Ti₃AuCa₂₄O₃₂ (P4/mmm) | ML-r2SCAN meta-GGA | incompressibility 116 GPa
BaO-terminated BaSnO₃(001) (cubic perovskite structure) covered by Ni(001) | ML-r2SCAN+rVV10 (remark: this method failed a lab check) | interfacial cleavage energy 1.01 J/m²
TeOF4 (I4) | ML-HSE06 hybrid DFT | electronic dielectric constant 2.23
Zn₃FrF₉ (P6/mmm), (112̄2) surface plane | ML-DFT (PBEsol) | work function φ 7.06 eV
YLu₀.₇₅Ga₀.₂₅O₃/AgNbO₃ heterostructure, (001) orientation, at the in-plane lattice constant of LaAl₀.₇₅Lu₀.₂₅O₃ | an ML model of a dielectric-dependent hybrid+SOC (remark: this method failed a lab check) | barrier height for electrons going from YGa₀.₂₅Lu₀.₇₅O₃ to AgNbO₃ -3.37 eV
bilayer of Nb₂NiSe₆ | ML-r2SCAN+rVV10 (remark: this method failed a lab check) | reversible work of separation per unit interface area 0.347 J/m²
P-421m BaS3(001) on P-6c2 BaTiSi3O9(0001) | ML-r2SCAN+rVV10 with HSE06 band edges | barrier height for holes going from BaS₃ to BaTiSi₃O₉ 2.18 eV
LaTi on amorphous HfO2 | ML-r2SCAN meta-GGA (remark: a learned potential made the glass; this method failed a lab check) | Φm,eff 3.30 eV
Cu₄Ga₄BeCs₁₄Te₁₄Se₂ (P2₁2₁2₁), (103) surface plane | ML-r2SCAN meta-GGA | E_surf 0.19 J/m²
CoPbSbO₄ (Imma) | ML-HSE06 hybrid DFT | estimated bandgap energy 2.03 eV
SrBiO3 (C2/m) | ML-r2SCAN meta-GGA | electron effective mass 0.37 m₀
CsCl-type NdZn(111) deposited on tetragonal ThOSe(001), fit 2 | ML-r2SCAN+rVV10 with HSE06 band edges (remark: this method failed a lab check; 4f levels left out) | Schottky barrier height for electrons -0.38 eV
AlAs₀.₃₇₅P₀.₃₇₅Sb₀.₂₅/Ga₀.₅In₀.₅P heterostructure, (110) orientation, at the in-plane lattice constant of InP | ML-HSE06+SOC (remark: this method failed a lab check) | barrier height for electrons going from AlAs₀.₃₇₅P₀.₃₇₅Sb₀.₂₅ to In₀.₅Ga₀.₅P -0.33 eV
As₁₅Sb₅Te₅₄Se₂₆ glass | an ML model of a learned potential | mass density 5.31 g/cm3
C₈H₄MnO₄ (P2/c), (100) surface plane | ML-r2SCAN+rVV10 | E_surf 0.22 J/m²
Ni₂Zr₅Th (Amm2), (100) surface plane | ML-r2SCAN meta-GGA | E_surf 1.54 J/m²